A fitted model's guesses for known or invented materials (not calculations)

Task: estimate the ML-DFT-r2SCAN result for the crystalline MoNb–a-HfO₂ interface, interfacial oxygen 7 nm⁻² (remark: a learned potential made the glass).
Answer: unrelaxed work of separation 2.72 J/m²

Q: What does ML-DFT-r2SCAN give for AgNb on amorphous HfSiO4 with 7 O/nm² between them (remark: a learned potential made the glass)?
A: The unrelaxed work of separation is 1.69 J/m².

Q: What does ML-DFT-r2SCAN give for the Re₃Cd–a-HfSiO₄ interface (remark: a learned potential made the glass)?
A: The unrelaxed work of separation is 0.64 J/m².

Task: estimate the ML-DFT-r2SCAN result for the crystalline Mo₃Ir–a-ZrO₂ interface (remark: a learned potential made the glass).
Answer: unrelaxed work of separation 3.04 J/m²

Task: estimate the ML-DFT-r2SCAN result for the Nb₃Sr–a-SiO₂ interface (remark: a learned potential made the glass).
Answer: unrelaxed work of separation 2.32 J/m²

Task: estimate the ML-DFT-r2SCAN result for the SiGa–a-Al₂O₃ interface (remark: a learned potential made the glass).
Answer: unrelaxed work of separation 1.25 J/m²

Task: estimate the ML-DFT-r2SCAN result for the crystalline HfNbN₂–a-HfSiO₄ interface (remark: a learned potential made the glass).
Answer: unrelaxed work of separation 0.69 J/m²

Q: What does ML-DFT-r2SCAN give for Cr3Be on amorphous ZrO2 (remark: a learned potential made the glass)?
A: The unrelaxed work of separation is 3.21 J/m².

Q: What does ML-DFT-r2SCAN give for the AlSb–a-HfO₂ interface (remark: a learned potential made the glass)?
A: The unrelaxed work of separation is 1.86 J/m².

Q: What does ML-DFT-r2SCAN give for the AlCd–a-ZrO₂ interface, interfacial oxygen 7 nm⁻² (remark: a learned potential made the glass)?
A: The unrelaxed work of separation is 3.95 J/m².

Task: estimate the ML-DFT-r2SCAN result for the W₃Ga–a-Al₂O₃ interface (remark: a learned potential made the glass).
Answer: unrelaxed work of separation 1.19 J/m²

Q: What does ML-DFT-r2SCAN give for the crystalline Mo₃HfC₄–a-Al₂O₃ interface, interfacial oxygen 2 nm⁻² (remark: a learned potential made the glass)?
A: The unrelaxed work of separation is 2.55 J/m².

Q: What does ML-DFT-r2SCAN give for crystalline Ta3TiN4 on amorphous HfO2 (remark: a learned potential made the glass)?
A: The unrelaxed work of separation is 1.28 J/m².

Task: estimate the ML-DFT-r2SCAN result for the crystalline YZrN₂–a-Al₂O₃ interface (remark: a learned potential made the glass).
Answer: unrelaxed work of separation 1.92 J/m²

Q: What does ML-DFT-r2SCAN give for largely disordered BeW on amorphous HfO2 with 2 O/nm² between them (remark: a learned potential made the glass)?
A: The unrelaxed work of separation is 3.17 J/m².

Q: What does ML-DFT-r2SCAN give for HfMo on amorphous HfSiO4 (remark: a learned potential made the glass)?
A: The unrelaxed work of separation is 2.69 J/m².

Task: estimate the ML-DFT-r2SCAN result for RuCa on amorphous ZrO2 (remark: a learned potential made the glass).
Answer: unrelaxed work of separation 2.86 J/m²

Q: What does ML-DFT-r2SCAN give for the LuTa–a-ZrO₂ interface (remark: a learned potential made the glass)?
A: The unrelaxed work of separation is 4.28 J/m².

Q: What does ML-DFT-r2SCAN give for the LuOs–a-HfSiO₄ interface (remark: a learned potential made the glass)?
A: The unrelaxed work of separation is 2.42 J/m².

Task: estimate the ML-DFT-r2SCAN result for VLa on amorphous HfO2 (remark: a learned potential made the glass).
Answer: unrelaxed work of separation 3.04 J/m²

Q: What does ML-DFT-r2SCAN give for GaRu on amorphous HfO2 (remark: a learned potential made the glass)?
A: The unrelaxed work of separation is 1.10 J/m².

Task: estimate the ML-DFT-r2SCAN result for the Au₃Mo–a-HfO₂ interface (remark: a learned potential made the glass).
Answer: unrelaxed work of separation 0.90 J/m²

Task: estimate the ML-DFT-r2SCAN result for the crystalline Ta₃MoN₄–a-ZrO₂ interface (remark: a learned potential made the glass).
Answer: unrelaxed work of separation 1.45 J/m²

Task: estimate the ML-DFT-r2SCAN result for the crystalline RuTa–a-Al₂O₃ interface (remark: a learned potential made the glass).
Answer: unrelaxed work of separation 3.14 J/m²